# Properties predicted by machine learning for possibly hypothetical materials (not calculations)

We ran ML-r²SCAN+rVV10 with HSE06 band edges on the Mo2GaC (0001)/aluminum phosphide (100) interface (remark: this method failed a lab check) and found that its n-type Schottky barrier height is 0.86 eV.

When Sc6TiIn5 (311) [Cmmm] is calculated with ML-r2SCAN, the surface energy σ is 1.24 J/m2.